# Estimates from a network trained on simulations for real and hypothetical materials (not simulated directly)

crystal; symmetry; functional; result
ZrC on InGaP2(001); -; ML-r²SCAN; interfacial energy 0.03 J/m2
Rb2Na2TcWF12; Cmc21; ML-HSE; predicted electronic band gap 3.16 eV